an ML model of a dielectric-dependent hybrid with spin–orbit coupling predicts that β-AlGaO3/β-Ga2O3 on β-Al1.25In0.25Ga0.5O3(010) (remark: this method failed a lab check) has a valence band offset of β-AlGaO3 with respect to β-Ga2O3 of -0.01 eV. an ML model of a dielectric-dependent hybrid with spin–orbit coupling predicts that the PbHfO3–K0.5Ag0.5Ta0.25Nb0.75O3 heterointerface on NaNbO3(001) (remark: this method failed a lab check) has a valence band offset of PbHfO3 with respect to K0.5Ag0.5Ta0.25Nb0.75O3 of 0.50 eV. an ML model of a dielectric-dependent hybrid with spin–orbit coupling predicts that the SrHfO3–SrxPb1−xZrO3 (x = 0.5) heterointerface on BaSnO3(001) (remark: this method failed a lab check) has a valence band offset of SrHfO3 with respect to Sr0.5Pb0.5ZrO3 of -1.22 eV. an ML model of a dielectric-dependent hybrid with spin–orbit coupling predicts that the AgSbO3–PbTiO3 heterointerface on AgTa0.75Nb0.25O3(001) (remark: this method failed a lab check) has a valence band offset of AgSbO3 with respect to PbTiO3 of -0.55 eV. an ML model of a dielectric-dependent hybrid with spin–orbit coupling predicts that β-AlGaO3/β-Al0.75In0.25GaO3 on β-Al0.25Ga1.75O3(001) (remark: this method failed a lab check) has a valence band offset of β-AlGaO3 with respect to β-Al0.75In0.25GaO3 of -0.09 eV. an ML model of a dielectric-dependent hybrid with spin–orbit coupling predicts that the AgNbO3–KTaxNb1−xO3 (x = 0.5) heterointerface on BiLuO3(001) (remark: this method failed a lab check) has a valence band offset of AgNbO3 with respect to KTa0.5Nb0.5O3 of 0.56 eV. an ML model of a dielectric-dependent hybrid with spin–orbit coupling gives BaSnO3/PbZr0.75Sn0.25O3 on BaSn0.5Ge0.5O3(001) (remark: this method failed a lab check) a valence band offset of BaSnO3 with respect to PbZr0.75Sn0.25O3 of -1.30 eV. an ML model of a dielectric-dependent hybrid with spin–orbit coupling predicts that β-Ga2O3/β-Al1.5In0.5O3 on β-AlGaO3(−201) (remark: this method failed a lab check) has a valence band offset of β-Ga2O3 with respect to β-Al1.5In0.5O3 of -0.01 eV. an ML model of a dielectric-dependent hybrid with spin–orbit coupling predicts that the LaLuO3–BaxPb1−xZrO3 (x = 0.5) heterointerface on NdScO3(001) (remark: this method failed a lab check) has a valence band offset of LaLuO3 with respect to Ba0.5Pb0.5ZrO3 of -0.05 eV. an ML model of a dielectric-dependent hybrid with spin–orbit coupling gives the β-AlGaO3–β-(InxGa1−x)2O3 (x = 0.125) heterointerface on β-AlGaO3(010) (remark: this method failed a lab check) a valence band offset of β-AlGaO3 with respect to β-In0.25Ga1.75O3 of -0.03 eV. an ML model of a dielectric-dependent hybrid with spin–orbit coupling gives Sr0.5Ca0.5SnO3/YInO3 on AgNbO3(001) (remark: this method failed a lab check) a valence band offset of Sr0.5Ca0.5SnO3 with respect to YInO3 of -0.99 eV. an ML model of a dielectric-dependent hybrid with spin–orbit coupling gives the BiInO3–PbZrO3 heterointerface on BaZr0.75Sn0.25O3(001) (remark: this method failed a lab check) a valence band offset of BiInO3 with respect to PbZrO3 of -0.07 eV. an ML model of a dielectric-dependent hybrid with spin–orbit coupling predicts that the β-(InxGa1−x)2O3 (x = 0.125)–β-(LuxGa1−x)2O3 (x = 0.25) heterointerface on β-AlGaO3(010) (remark: this method failed a lab check) has a valence band offset of β-In0.25Ga1.75O3 with respect to β-Lu0.5Ga1.5O3 of -0.17 eV. an ML model of a dielectric-dependent hybrid with spin–orbit coupling predicts that the NaxAg1−xTaO3 (x = 0.5)–PbZrO3 heterointerface on CaHf0.25Sn0.75O3(001) (remark: this method failed a lab check) has a valence band offset of Na0.5Ag0.5TaO3 with respect to PbZrO3 of -0.46 eV. an ML model of a dielectric-dependent hybrid with spin–orbit coupling gives β-Al1.5Ga0.5O3/β-Al1.25In0.5Ga0.25O3 on β-Al1.25In0.5Ga0.25O3(010) (remark: this method failed a lab check) a valence band offset of β-Al1.5Ga0.5O3 with respect to β-Al1.25In0.5Ga0.25O3 of 0.02 eV. an ML model of a dielectric-dependent hybrid with spin–orbit coupling predicts that the β-(AlxGa1−x)2O3 (x = 0.375)–β-AlGaO3 heterointerface on β-Al0.25In0.25Ga1.5O3(010) (remark: this method failed a lab check) has a valence band offset of β-Al0.75Ga1.25O3 with respect to β-AlGaO3 of 0.03 eV. an ML model of a dielectric-dependent hybrid with spin–orbit coupling gives the SrxPb1−xSnO3 (x = 0.5)–LaAlxSc1−xO3 (x = 0.5) heterointerface on BaTiO3(001) (remark: this method failed a lab check) a valence band offset of Sr0.5Pb0.5SnO3 with respect to LaAl0.5Sc0.5O3 of 0.52 eV. an ML model of a dielectric-dependent hybrid with spin–orbit coupling predicts that the PbSnO3–KNbO3 heterointerface on NdScO3(001) (remark: this method failed a lab check) has a valence band offset of PbSnO3 with respect to KNbO3 of 0.37 eV. an ML model of a dielectric-dependent hybrid with spin–orbit coupling predicts that β-Al1.5In0.5O3/β-Al0.25In0.25Ga1.5O3 on β-Al0.75In0.5Ga0.75O3(010) (remark: this method failed a lab check) has a valence band offset of β-Al1.5In0.5O3 with respect to β-Al0.25In0.25Ga1.5O3 of -0.28 eV. an ML model of a dielectric-dependent hybrid with spin–orbit coupling predicts that the β-Al0.25In0.25Ga1.5O3–β-(AlxGa1−x)2O3 (x = 0.75) heterointerface on β-Al1.25In0.25Ga0.5O3(−201) (remark: this method failed a lab check) has a valence band offset of β-Al0.25In0.25Ga1.5O3 with respect to β-Al1.5Ga0.5O3 of 0.54 eV. an ML model of a dielectric-dependent hybrid with spin–orbit coupling predicts that the PbSnxTi1−xO3 (x = 0.5)–BaSnxHf1−xO3 (x = 0.75) heterointerface on AgNbO3(001) (remark: this method failed a lab check) has a valence band offset of PbSn0.5Ti0.5O3 with respect to BaSn0.75Hf0.25O3 of 1.37 eV. an ML model of a dielectric-dependent hybrid with spin–orbit coupling predicts that the BaxPb1−xHfO3 (x = 0.5)–BaTiO3 heterointerface on KTaO3(001) (remark: this method failed a lab check) has a valence band offset of Ba0.5Pb0.5HfO3 with respect to BaTiO3 of 0.30 eV. an ML model of a dielectric-dependent hybrid with spin–orbit coupling gives the β-Ga2O3–β-AlInxGa1−xO3 (x = 0.25) heterointerface on β-Al1.5In0.5O3(010) (remark: this method failed a lab check) a valence band offset of β-Ga2O3 with respect to β-AlIn0.25Ga0.75O3 of 0.08 eV. an ML model of a dielectric-dependent hybrid with spin–orbit coupling predicts that β-AlIn0.25Ga0.75O3/β-Al1.25In0.25Ga0.5O3 on β-Al0.5Ga1.5O3(001) (remark: this method failed a lab check) has a valence band offset of β-AlIn0.25Ga0.75O3 with respect to β-Al1.25In0.25Ga0.5O3 of 0.09 eV.